{"compound": "MnBeSe2", "space_group": "Pna21, orthorhombic", "system": "hydrogen in an interstitial position, in the growth that favours it most", "method": "ML-r2SCAN+rVV10 with HSE06 band edges", "remark": "further charges may be stable", "formation energy with Fermi level in mid gap [eV]": 1.72}
{"compound": "Mg2Ga2Te2S3", "space_group": "P-3m1, trigonal", "system": "lithium on the magnesium site", "method": "an ML model of the study of a defect (r2SCAN+rVV10, against HSE06's band edges, with one trapped carrier's self-interaction removed)", "remark": "further charges may be stable", "defect's formation energy in mid-gap, under the growth that favours it [eV]": 0.64}
{"compound": "Ba2ThTiO6", "space_group": "C2/m, monoclinic", "system": "nitrogen on the oxygen site, in the growth that favours it most", "method": "ML-r2SCAN with HSE06 band edges", "remark": "further charges may be stable", "formation energy with Fermi level in mid gap [eV]": 1.49}
{"compound": "ScInS3", "space_group": "Cmc21, orthorhombic", "system": "tin on the indium site, in the growth that favours it most", "method": "ML-r2SCAN+rVV10 with HSE06 band edges", "remark": "further charges may be stable", "formation energy with Fermi level in mid gap [eV]": 0.34}
{"compound": "Cu2HfTe2Se", "space_group": "C2/m, monoclinic", "system": "vacant tellurium site, in the growth that favours it most", "method": "ML-r2SCAN with HSE06 band edges", "remark": "further charges may be stable", "formation energy with Fermi level in mid gap [eV]": 2.88}
{"compound": "Sr2Mg3ZnP4", "space_group": "C2/m, monoclinic", "system": "strontium-on-zinc antisite defect, in the growth that favours it most", "method": "ML-r2SCAN with HSE06 band edges", "remark": "further charges may be stable", "formation energy with Fermi level in mid gap [eV]": 1.76}
{"compound": "CsAs2Se3", "space_group": "Pnma, orthorhombic", "system": "fluorine on the selenium site, in the growth that favours it most", "method": "ML-r2SCAN+rVV10 with HSE06 band edges", "remark": "further charges may be stable", "formation energy with Fermi level in mid gap [eV]": 0.94}
{"compound": "PbPtS", "space_group": "P213, cubic", "system": "platinum-on-lead antisite defect, in the growth that favours it most", "method": "ML-r2SCAN+rVV10 with HSE06 band edges", "remark": "further charges may be stable", "formation energy with Fermi level in mid gap [eV]": 1.88}
{"compound": "Mg2Sn2AsP3", "space_group": "C2, monoclinic", "system": "germanium on the phosphorus site", "method": "an ML model of the study of a defect (r2SCAN+rVV10, against HSE06's band edges)", "remark": "further charges may be stable", "defect's formation energy in mid-gap, under the growth that favours it [eV]": 1.58}
{"compound": "LiBaLuS3", "space_group": "Cmcm, orthorhombic", "system": "vacant lithium site, in the growth that favours it most", "method": "ML-r2SCAN+rVV10 with HSE06 band edges", "remark": "further charges may be stable", "formation energy with Fermi level in mid gap [eV]": 0.31}
{"compound": "SiTeS", "space_group": "P21/c, monoclinic", "system": "hydrogen in an interstitial position", "method": "an ML model of the study of a defect (r2SCAN+rVV10, against HSE06's band edges)", "remark": "further charges may be stable", "defect's formation energy in mid-gap, under the growth that favours it [eV]": 1.70}
{"compound": "iron ditelluride (FeTe2)", "space_group": "Pnnm, orthorhombic", "system": "palladium on the iron site", "method": "an ML model of the study of a defect (r2SCAN, against HSE06's band edges)", "remark": "further charges may be stable", "defect's formation energy in mid-gap, under the growth that favours it [eV]": 0.87}
{"compound": "Li8N2Se", "space_group": "I41md", "system": "O on N's site, in the growth that favours it most", "method": "ML-r2SCAN with HSE06 band edges", "remark": "further charges may be stable", "formation energy with Fermi level in mid gap [eV]": 0.26}
{"compound": "NaPS2", "space_group": "P-1, triclinic", "system": "magnesium on the sodium site, in the growth that favours it most", "method": "ML-r2SCAN+rVV10 with HSE06 band edges", "remark": "further charges may be stable", "formation energy with Fermi level in mid gap [eV]": 0.90}
{"compound": "Rb2OsCl6", "space_group": "Fm-3m", "system": "Cl vacancy, in the growth that favours it most", "method": "ML-r2SCAN+rVV10 with HSE06 band edges", "remark": "further charges may be stable", "formation energy with Fermi level in mid gap [eV]": 1.07}
{"compound": "Hf2Ni2InBi", "space_group": "I-42d", "system": "Cr on In's site, in the growth that favours it most", "method": "ML-r2SCAN with HSE06 band edges", "remark": "further charges may be stable", "formation energy with Fermi level in mid gap [eV]": 1.69}
{"compound": "Mg2Be6Zn3HgTe4Se8", "space_group": "P-1", "system": "Sn on Mg's site, in the growth that favours it most", "method": "ML-r2SCAN+rVV10 with HSE06 band edges", "remark": "further charges may be stable", "formation energy with Fermi level in mid gap [eV]": 1.20}
{"compound": "SrIn2O4", "space_group": "Pnma", "system": "N on O's site, in the growth that favours it most", "method": "ML-r2SCAN with HSE06 band edges", "remark": "further charges may be stable", "formation energy with Fermi level in mid gap [eV]": 2.74}
{"compound": "CdBeSe2", "space_group": "Cm", "system": "interstitial Cd, in the growth that favours it most", "method": "ML-r2SCAN+rVV10 with HSE06 band edges", "remark": "further charges may be stable", "formation energy with Fermi level in mid gap [eV]": 2.43}
{"compound": "Ca3Ti2O7", "space_group": "Cmc21", "system": "Nb on Ti's site", "method": "an ML model of the study of a defect (r2SCAN, against HSE06's band edges)", "remark": "further charges may be stable", "defect's formation energy in mid-gap, under the growth that favours it [eV]": -1.04}
{"compound": "Li4CePu3S8", "space_group": "R-3m, rhombohedral", "system": "chlorine on the sulfur site, in the growth that favours it most", "method": "ML-r2SCAN+rVV10 with HSE06 band edges", "remark": "further charges may be stable", "formation energy with Fermi level in mid gap [eV]": 0.30}
{"compound": "TmAgSe2", "space_group": "P212121, orthorhombic", "system": "ruthenium on the thulium site, in the growth that favours it most", "method": "ML-r2SCAN with HSE06 band edges", "remark": "further charges may be stable", "formation energy with Fermi level in mid gap [eV]": 1.30}
{"compound": "Cs2ZnTiS4", "space_group": "Fddd, orthorhombic", "system": "titanium-on-cesium antisite defect, in the growth that favours it most", "method": "ML-r2SCAN+rVV10 with HSE06 band edges", "remark": "further charges may be stable", "formation energy with Fermi level in mid gap [eV]": 2.47}
{"compound": "Tl3YI6", "space_group": "C2", "system": "interstitial H", "method": "an ML model of the study of a defect (r2SCAN+rVV10, against HSE06's band edges)", "remark": "further charges may be stable", "defect's formation energy in mid-gap, under the growth that favours it [eV]": 1.70}
{"compound": "Ca2Mg7Al3P9", "space_group": "P63, hexagonal", "system": "aluminum self-interstitial, in the growth that favours it most", "method": "ML-r2SCAN+rVV10 with HSE06 band edges", "remark": "further charges may be stable", "formation energy with Fermi level in mid gap [eV]": 1.74}
{"compound": "LiCaBi", "space_group": "Pnma, orthorhombic", "system": "vacant bismuth site, in the growth that favours it most", "method": "ML-r2SCAN with HSE06 band edges", "remark": "further charges may be stable", "formation energy with Fermi level in mid gap [eV]": 1.27}
{"compound": "Ba2SnO3", "space_group": "Immm", "system": "interstitial Sn, in the growth that favours it most", "method": "ML-r2SCAN with HSE06 band edges", "remark": "further charges may be stable", "formation energy with Fermi level in mid gap [eV]": 3.49}
{"compound": "tellurium dioxide (TeO2)", "space_group": "P212121, orthorhombic", "system": "iron on the tellurium site, in the growth that favours it most", "method": "ML-r2SCAN with HSE06 band edges", "remark": "further charges may be stable", "formation energy with Fermi level in mid gap [eV]": 1.34}
{"compound": "Ba2V2O7", "space_group": "P-1", "system": "As on O's site", "method": "an ML model of the study of a defect (r2SCAN, against HSE06's band edges)", "remark": "further charges may be stable", "defect's formation energy in mid-gap, under the growth that favours it [eV]": 2.65}
{"compound": "MgGeO3", "space_group": "R-3", "system": "Li on Mg's site, in the growth that favours it most", "method": "ML-r2SCAN with HSE06 band edges", "remark": "further charges may be stable", "formation energy with Fermi level in mid gap [eV]": 0.32}
{"compound": "Tl8Ti5O14", "space_group": "R-3c, rhombohedral", "system": "hydrogen in an interstitial position", "method": "an ML model of the study of a defect (r2SCAN, against HSE06's band edges)", "remark": "further charges may be stable", "defect's formation energy in mid-gap, under the growth that favours it [eV]": 0.72}
{"compound": "ZnVTeO6", "space_group": "C2/c", "system": "Zn on V's site, in the growth that favours it most", "method": "ML-r2SCAN with HSE06 band edges", "remark": "further charges may be stable", "formation energy with Fermi level in mid gap [eV]": 2.70}